{"formula": "Sc6IrAg5", "sg": "Immm", "xc": "ML-r²SCAN", "K_0 [GPa]": 98}
{"formula": "Mn3Fe3Sc4Ga2O18", "sg": "Cm", "xc": "ML-r²SCAN+U", "K_0 [GPa]": 179}
{"formula": "Hg2 S4 Se1 Zn3", "sg": "No. 44", "xc": "ML-r²SCAN", "K_0 [GPa]": 67}
{"formula": "BaYGa4FeNi2", "sg": "P3m1", "xc": "ML-r²SCAN", "K_0 [GPa]": 71}
{"formula": "Fe2 Hf1 Zr3", "sg": "No. 42", "xc": "ML-r²SCAN", "K_0 [GPa]": 105}
{"formula": "Sr2Bi2ZnTi3O12", "sg": "Cm", "xc": "ML-r²SCAN", "K_0 [GPa]": 92}
{"formula": "Y3Ca2Al5Sn", "sg": "P4/mmm", "xc": "ML-r²SCAN", "K_0 [GPa]": 58}
{"formula": "In2 N4 W1", "sg": "No. 51", "xc": "ML-r²SCAN", "K_0 [GPa]": 140}